Estimates, from a fitted model

For each compound: ML-estimated volume per atom [Å³/atom]; ML-estimated modulus of rigidity [gigapascals]
V6Zn4N12Te 13.05 61
SbSeCl3F6 [P2_1/c] 20.5 6.0
Cu2PtO4N3H8Cl2 11.20 12
Li7H5Cl2O2Re 11.80 21
BaAlLiO3 13.49 47
Sb0.1W0.9O3 13.88 63
Sr2Zn3As10O30 12.93 38
RbF6O3Li3H4S [P2_12_12_1] 11.78 10
PdInYb 22.0 26
ReNbSb4 21.9 73
CoEuB5O10 9.08 90
YCsS2O6 17.22 17
Zn3BaH6I2O6 [P-3m1] 15.79 13
CeLiTe2O6 15.13 28
K2CuBi 33.4 8
YbCuSi0.08Ge0.92 18.01 37
Cs5NbC8Mn8 19.22 26
C26H12Cl4GaO14 12.03 7.1
As2H15C6N3O 9.75 6.5
Cs2BiAsWO8 18.57 20
Fe3Ge2H12S7N4 13.65 15
Os2PrO9 15.97 20
Cs7NbGa3N5 [P-1] 27.8 11
Ag12Sb4S13 22.1 6.6